Estimated by a model fitted to DFT

3C-SiC, In_i diffusion, 3+ charge state; surrogate r2SCAN; migration barrier 2.85 eV